# A fitted model's guesses

ML-r2SCAN with HSE06 band edges run on Ni5Ga3 on 4H-SiC(0001) (remark: this method failed a lab check) finished: n-type barrier height = 1.36 eV
ML-r2SCAN with HSE06 band edges run on ZnO (000-1)–LaGe interface (remark: this method failed a lab check) finished: n-type barrier height = -0.03 eV